Estimates, from a fitted model

# ML-estimated band gap [eV]
SmAsSe = 0.85
Sb4PdSe4O12 = 2.32
K2Ba3Cr2Hg2O12 = 2.26
Y0.16In1.84O3 = 3.75
Ca2ZnWO6 = 3.61
In7Ga0.97Bi0.03O12 = 3.53
Sn4Zr3S15 = 1.80
K6Te2MnO10 = 2.43
Gd2Mn2O7 = 1.97
Fe1.8Cr0.2O5Te = 2.38
Nb0.9Mo0.1O2 = 0.79
CsSn0.16Ge0.84Br3 = 2.35
Cs0.1K0.9F = 10.26
CdSb2 (Pnnm) = 0.57
Ca2Si0.9Ge0.1 = 1.30
Tm3LaS6 = 2.32